- CaPoO3 [Pnma], Si(i): an ML model of the study of a defect (r2SCAN, against HSE06's band edges, with one trapped carrier's self-interaction removed) (remark: further charges may be stable) defect formation energy E_f (E_F at midgap, most favorable chemical potentials) 4.80 eV